Surrogate-model predictions for materials that may not exist (not calculations):

compound & method & remark & unrelaxed work of separation [J/m²] \\
\hline
HfO2 covered by NiTi, interfacial oxygen 7 nm⁻² & ML-r2SCAN & a learned potential made the glass & 3.81 \\
Ti3Hf on amorphous ZrO2 & ML-r2SCAN & a learned potential made the glass & 4.66 \\
CuHf on amorphous ZrO2 with 2 O/nm² between them & ML-r2SCAN & a learned potential made the glass & 4.11 \\
HfO2 covered by Au3Zr & ML-r2SCAN & a learned potential made the glass & 2.10 \\
HfSiO4 covered by W3Sn & ML-r2SCAN & a learned potential made the glass & 0.39 \\
Al2O3 covered by crystalline AlOs, interfacial oxygen 2 nm⁻² & ML-r2SCAN & a learned potential made the glass & 2.34 \\
Al2O3 covered by crystalline Hf3TiN4, interfacial oxygen 2 nm⁻² & ML-r2SCAN & a learned potential made the glass & 3.69 \\
Ni3Y on amorphous HfO2 & ML-r2SCAN & a learned potential made the glass & 2.96 \\
ZrO2 covered by crystalline HfTa & ML-r2SCAN & a learned potential made the glass & 4.24 \\
HfO2 covered by largely disordered Al3Hf, interfacial oxygen 7 nm⁻² & ML-r2SCAN & a learned potential made the glass & 3.25 \\
ZrO2 covered by LaSb & ML-r2SCAN & a learned potential made the glass & 2.18 \\
HfO2 covered by crystalline Tc3Sb & ML-r2SCAN & a learned potential made the glass & 1.09 \\
HfO2 covered by Be3Sb & ML-r2SCAN & a learned potential made the glass & 2.39 \\
SiO2 covered by crystalline HfNbC2 & ML-r2SCAN & a learned potential made the glass & 0.99 \\
ZrO2 covered by Sb3Si, interfacial oxygen 2 nm⁻² & ML-r2SCAN & a learned potential made the glass & 1.57 \\
SiO2 covered by Cd3Rh & ML-r2SCAN & a learned potential made the glass & 0.17 \\
NiSb3 on amorphous Al2O3 & ML-r2SCAN & a learned potential made the glass & 0.22 \\
SiO2 covered by BaMg & ML-r2SCAN & a learned potential made the glass & 2.49 \\
HfSiO4 covered by Au3Si, interfacial oxygen 2 nm⁻² & ML-r2SCAN & a learned potential made the glass & 1.43 \\
ZrO2 covered by Zr & ML-r2SCAN & a learned potential made the glass & 4.24 \\
Ca3Cu on amorphous Al2O3 & ML-r2SCAN & a learned potential made the glass & 2.66 \\
HfO2 covered by crystalline Nb3HfN4, interfacial oxygen 7 nm⁻² & ML-r2SCAN & a learned potential made the glass & 4.37 \\
crystalline Mo3AlC4 on amorphous HfO2 with 2 O/nm² between them & ML-r2SCAN & a learned potential made the glass & 3.01 \\
Al2O3 covered by MoV & ML-r2SCAN & a learned potential made the glass & 2.54 \\
HfO2 covered by crystalline NiC & ML-r2SCAN & a learned potential made the glass & 1.59 \\
ZrO2 covered by Si3Sr & ML-r2SCAN & a learned potential made the glass & 1.76 \\
crystalline W3TaN4 on amorphous Al2O3 with 7 O/nm² between them & ML-r2SCAN & a learned potential made the glass & 3.38 \\
Al2O3 covered by W3Re, interfacial oxygen 4.5 nm⁻² & ML-r2SCAN & a learned potential made the glass & 2.19 \\
Al2O3 covered by AuTl & ML-r2SCAN & a learned potential made the glass & 0.31 \\
ZrO2 covered by crystalline Pt3W & ML-r2SCAN & a learned potential made the glass & 2.52 \\
HfO2 covered by crystalline AlCr & ML-r2SCAN & a learned potential made the glass & 2.45 \\
HfO2 covered by Al3Ga & ML-r2SCAN & a learned potential made the glass & 1.98 \\